{"formula": "KSbO3-type La3Ir3O11", "xc": "ML-r2SCAN", "Debye temperature of the mean phonon frequency [K]": 646}
{"formula": "SrNiRuO6", "sg": "C2", "xc": "ML-r2SCAN+U", "distance to the next valence band of its spin [eV]": 0.15}